Wherever a method is named below, the value is a machine-learned estimate of what it would give, not a calculation or measurement. Some random noise has been added.

For Y on Si's site next to interstitial Ag in zinc-blende SiGe (F-43m, an ordered alloy), ML-HSE06 gives the complex binding energy (positive means attraction) for neutral pair from neutral constituents as 2.5 eV.
What does ML-HSE06 give for the Eb (neutral defects, positive if bound) of the V_Si–Fe_Ge pair in zinc-blende SiGe (ordered alloy phase)? 2.0 eV.
For the Eb (neutral defects, positive = bound) of interstitial C next to interstitial Ni in diamond cubic Si (Fd-3m), ML-HSE06 yields 1.3 eV.
For a system consisting of an interstitial Co atom added to a vacancy decorated with two In on adjacent substitutional sites in diamond cubic elemental silicon, the ML-HSE06 neutral-interstitial binding energy is 1.8 eV.
The cluster binding energy (isolated neutral vacancy and dopants minus the neutral cluster) for the dopant-decorated vacancy ZnS2V in diamond cubic Si (Fd-3m), according to ML-HSE06, is 7.28 eV.
In this work, the E_bind for neutral pair from neutral constituents (positive means attraction) for a defect pair of Cu at an interstitial site and an Au atom occupying a Si lattice site (Cuᵢ–Au_Si) in zinc-blende Si₀.₅Ge₀.₅ (long-range-ordered alloy) at the ML-HSE06 level is 1.4 eV.
System: interstitial Hf held at the vacancy-dopant cluster As4V in silicon; functional: ML-HSE06; interstitial binding energy (relative to the existing neutral cluster and a distant neutral interstitial, positive if bound): 1.32 eV.
The binding energy (positive if they attract) (between neutral defects) for the Y_Ge-Mg_Si complex in zinc-blende Si0.5Ge0.5 (F-43m, ordered alloy structure), according to ML-HSE06, is 2.2 eV.
Our ML-HSE06 estimate of the pairing energy for neutral pair from neutral constituents (energy released on pairing) for the strontium-gallium pair (Sr_Ge–Ga_Ge) in zinc-blende SiGe (F-43m, atomically ordered alloy) is 0.94 eV.
For a pair made of a substitutional Y dopant and interstitial Pd in diamond-cubic Ge (#227), the binding energy (positive if they attract) (between neutral defects) expected from ML-HSE06 is 1.91 eV.
Evaluating the association energy for neutral pair from neutral constituents (isolated defects minus complex) for the As_Si-Sb_Si complex in zinc-blende Si0.5Ge0.5 (F-43m, #216, ordered alloy) with ML-HSE06 gives about 0.77 eV.
